Estimates, from a fitted model

Columns: ML-estimated band gap [eV]; ML-estimated Debye temperature [K]
K4BiTe7As3 is 0.51, 155
Si5Te7 is 1.85, 150
FeI1.8Br0.2 is 4.18, 135
CoZr2O4 is 2.20, 495
Li2.9Fe0.1N is 1.92, 636
SrHf0.9Zr0.1B2O6 is 6.00, 446
Rb0.01Na3.99MgSi2Se6 is 2.93, 229
Sr0.9Cu0.1Cl2 is 3.98, 245
Sn2SbS1.54Se0.46I3 (Cmcm) is 1.54, 147
Al0.25CuIn0.75S4Sn is 1.31, 278
Fe2PtO4 is 1.24, 427
NaMn0.5Mg0.5P is 1.24, 337
Rb2Sn2S3O12 is 4.83, 283
C2K2Ni is 1.94, 267
MgBiTe3 is 0.47, 180
Rb3Cd2Cl7 is 4.88, 194
Ba6Ga32O21 is 1.64, 325
RbYCdSe3 is 2.53, 184
Sn0.51Ca0.49Se is 1.08, 238
Sr3GaS4Cl is 3.73, 274
Hg3AsS4Br0.7Cl0.3 is 2.39, 162
Co5Te4Br2O12 is 3.07, 271
In0.36Ga0.64P is 2.09, 375
Y0.91Eu1.09Se3 is 1.19, 217
Pr2SO6 is 5.95, 390
LaFeI5O16 is 2.61, 258
Cs3Zr2As5Se18 is 1.52, 154
CsNdO3Zn (Cmcm) is 4.29, 290
KSm(MoO4)2 is 3.79, 308
Te3Sb4S3 (Pnma) is 0.92, 178
CuIn0.5Al0.5Se2 is 1.65, 246
Se0.94O0.06 is 1.89, 149